Approximate values from a learned model for real and hypothetical materials.

Calculations on CrCuP2S6 [C2, #5] with ML-HSE06 yield an estimated Eg of 2.06 eV. With ML-r2SCAN, we obtain for the (001) surface of La2Zr3O9 [C2/m] (from the bulk band edges) an E_vac − E_VBM of 6.00 eV. Calculations on Cs2SnP2 [Ibam] (temperature: 300) with ML-r2SCAN+rVV10 yield an isotopically pure average lattice thermal conductivity at room temperature (r2SCAN, BTE) of 0.99 W m⁻¹ K⁻¹. With ML-r2SCAN+rVV10, we obtain for the Hf(0001)/ML ZrS2 junction an unrelaxed work of separation W_sep of 3.24 J m-2.